# A fitted model's guesses for possibly hypothetical materials

junction between AlxGa1−xP (x = 0.25) and In0.125Al0.375Ga0.5As on GaAs(001) | ML-HSE06 with spin–orbit coupling (remark: this method failed a lab check) | valence band discontinuity ΔE_v (positive if higher in Al0.25Ga0.75P) -0.3 eV
BaF2(110) covered by Pb(111) | ML-r2SCAN+rVV10 (remark: this method failed a lab check) | interface separation energy 0.3 J m⁻²
Rb2K2OBr2 (I4/mmm, #139) | ML-DD-r2SCANH with spin-orbit coupling | predicted energy band gap 3.9 eV
junction between CaZrxHf1−xO3 (x = 0.25) and KTaxSb1−xO3 (x = 0.5) on SrTiO3(001) | an ML model of a dielectric-dependent hybrid with spin–orbit coupling (remark: this method failed a lab check) | conduction band discontinuity ΔE_c (positive if higher in KTa0.5Sb0.5O3) -1.4 eV
Ba5Mg12Bi5Rh2 (I4/mmm, #139) | ML-r²SCAN | modulus of elasticity in shear 21 GPa
ScNiSb(110) (F-43m)/Pr2O3(0001) (P-3m1) interface, fit 3 | ML-r2SCAN+rVV10 (remark: this method failed a lab check) | work of separation per unit area 1.4 J m⁻²
junction between Ge and InxGa1−xAs (x = 0.6875) on InP(001) | ML-HSE06 with spin–orbit coupling (remark: this method failed a lab check) | conduction band discontinuity ΔE_c (positive if higher in In0.6875Ga0.3125As) -0.2 eV
Ga3SbAs2 (Imm2, #44) | ML-HSE06 | predicted energy band gap 0.9 eV
amorphous SiAlSrOxNy (Si:Al:Sr = 67:28:5, O:N = 80:20) | ML-r2SCAN with HSE06's shift (remark: a learned potential made the glass; this method failed a lab check) | predicted optical band gap (Tauc) 5.8 eV
Sr2TiO4 (Fmm2, #42) | ML-r²SCAN | static dielectric constant 47
PrCu2Au3 (P6/mmm) | ML-r²SCAN | resistivity ρ at 300 K 20 μΩ·cm
NaBr (Fm-3m) | ML-r²SCAN | heat of formation -1.8 eV/atom
MgMoTeO6 (P2_12_12, #18), B on the O site (B(O)) | ML-HSE06 (remark: further charges may be stable) | E(+/0) - E_VBM 3.0 eV
Sc2HfBO2 (P6_3/mmc, #194) | ML-LDA | modulus of elasticity in shear 127 GPa
SrSc2ThTe6 (C2/m, #12) | ML-r2SCAN+rVV10 | modulus of elasticity in shear 16 GPa
Mo5B3 (I4/mcm, #140), (114) slab | ML-RPBE | RPBE ΔE_ads(*N) -1.5 eV